S-Te-Ge glass (21 at.% Te and 10 at.% Ge, balance S)
functional: ML-r2SCAN+rVV10
remark: a learned potential made the glass
E: 14 GPa

Hf-doped SiO2 glass (3 cation % Hf)
functional: ML-r2SCAN+rVV10
remark: a learned potential made the glass
E: 68 GPa

amorphous Fe32Zr27Hf41
functional: ML-DFT-r2SCAN
remark: a learned potential made the glass; the modulus is about 15% above a fully relaxed glass's
E: 81 GPa

amorphous Te47Ba27Pb26 oxide
functional: ML-r2SCAN+rVV10
remark: a learned potential made the glass
E: 30 GPa

aluminum magnesium phosphorus oxide glass (Mg/(Al+Mg+P) = 0.2, P/(Al+Mg+P) = 0.13)
functional: ML-r2SCAN+rVV10
remark: a learned potential made the glass
E: 126 GPa

hafnium aluminum tantalum oxide glass (Hf0.78Al0.17Ta0.05O1.94)
functional: ML-r2SCAN+rVV10
remark: a learned potential made the glass
E: 151 GPa

lanthanum tellurium oxide glass (Te/(La+Te) = 0.29)
functional: ML-r2SCAN+rVV10
remark: a learned potential made the glass
E: 61 GPa

Se-Si-P-Ge glass (16 at.% Si, 9 at.% P and 5 at.% Ge, balance Se)
functional: ML-r2SCAN+rVV10
remark: a learned potential made the glass
E: 13 GPa

TeGeON glass (32.4 at.% Te, 5.7 at.% Ge, 32.8 at.% O and 29.1 at.% N)
functional: ML-r2SCAN+rVV10
remark: a learned potential made the glass
E: 44 GPa

niobium lanthanum aluminum phosphorus oxide glass (La/(Nb+La+Al+P) = 0.16, Al/(Nb+La+Al+P) = 0.13, P/(Nb+La+Al+P) = 0.06)
functional: ML-r2SCAN+rVV10
remark: a learned potential made the glass
E: 73 GPa

As-W-Te glass (21 at.% W and 10 at.% Te, balance As)
functional: ML-r2SCAN+rVV10
remark: a learned potential made the glass
E: 49 GPa

amorphous Ni81Ti8B11
functional: ML-DFT-r2SCAN
remark: a learned potential made the glass; the modulus is about 15% above a fully relaxed glass's
E: 128 GPa

amorphous Nb26Bi32Se42
functional: ML-r2SCAN+rVV10
remark: a learned potential made the glass
E: 37 GPa

barium boron tin oxide glass (B/(Ba+B+Sn) = 0.22, Sn/(Ba+B+Sn) = 0.08)
functional: ML-r2SCAN+rVV10
remark: a learned potential made the glass
E: 41 GPa

Fe-Co-P-B glass (6 at.% Co, 6 at.% P and 3 at.% B, balance Fe)
functional: ML-DFT-r2SCAN
remark: a learned potential made the glass; the modulus is about 15% above a fully relaxed glass's
E: 147 GPa

silicon germanium zinc titanium oxide glass (Ge/(Si+Ge+Zn+Ti) = 0.24, Zn/(Si+Ge+Zn+Ti) = 0.15, Ti/(Si+Ge+Zn+Ti) = 0.08)
functional: ML-r2SCAN+rVV10
remark: a learned potential made the glass
E: 58 GPa

YLaSrON glass (25.3 at.% Y, 15.8 at.% La, 4.1 at.% Sr, 33.5 at.% O and 21.4 at.% N)
functional: ML-r2SCAN+rVV10
remark: a learned potential made the glass
E: 79 GPa

bismuth niobium oxide glass (Bi0.84Nb0.16O1.66)
functional: ML-r2SCAN+rVV10
remark: a learned potential made the glass
E: 46 GPa

hafnium tantalum bismuth oxide glass (Ta/(Hf+Ta+Bi) = 0.35, Bi/(Hf+Ta+Bi) = 0.09)
functional: ML-r2SCAN+rVV10
remark: a learned potential made the glass
E: 119 GPa

silicon aluminum hafnium oxide glass (Al/(Si+Al+Hf) = 0.34, Hf/(Si+Al+Hf) = 0.2)
functional: ML-r2SCAN+rVV10
remark: a learned potential made the glass
E: 95 GPa

Fe-B-Ti glass (22 at.% B and 10 at.% Ti, balance Fe)
functional: ML-DFT-r2SCAN
remark: a learned potential made the glass; the modulus is about 15% above a fully relaxed glass's
E: 172 GPa

tungsten zinc gallium oxide glass (Zn/(W+Zn+Ga) = 0.32, Ga/(W+Zn+Ga) = 0.18)
functional: ML-r2SCAN+rVV10
remark: a learned potential made the glass
E: 49 GPa

amorphous Zn59Si33Hf8
functional: ML-DFT-r2SCAN
remark: a learned potential made the glass; the modulus is about 15% above a fully relaxed glass's
E: 89 GPa

phosphorus titanium tantalum oxide glass (Ti/(P+Ti+Ta) = 0.3, Ta/(P+Ti+Ta) = 0.12)
functional: ML-r2SCAN+rVV10
remark: a learned potential made the glass
E: 68 GPa

amorphous Ge34Te52Se14
functional: ML-r2SCAN+rVV10
remark: a learned potential made the glass
E: 21 GPa

Te-Ga-Ge glass (17 at.% Ga and 4 at.% Ge, balance Te)
functional: ML-r2SCAN+rVV10
remark: a learned potential made the glass
E: 22 GPa

hafnium magnesium oxide glass (Mg/(Hf+Mg) = 0.34)
functional: ML-r2SCAN+rVV10
remark: a learned potential made the glass
E: 145 GPa

amorphous As24Ge13Se55Te8
functional: ML-r2SCAN+rVV10
remark: a learned potential made the glass
E: 15 GPa

Te-Se-As glass (22 at.% Se and 15 at.% As, balance Te)
functional: ML-r2SCAN+rVV10
remark: a learned potential made the glass
E: 18 GPa

amorphous Nb68W32 at 2.067 g/cm³
functional: ML-r2SCAN+rVV10
remark: a learned potential made the glass
E: 133 GPa

B-W-Se glass (30 at.% W and 15 at.% Se, balance B)
functional: ML-r2SCAN+rVV10
remark: a learned potential made the glass
E: 154 GPa

S-Fe-Zr glass (32 at.% Fe and 20 at.% Zr, balance S)
functional: ML-r2SCAN+rVV10
remark: a learned potential made the glass
E: 77 GPa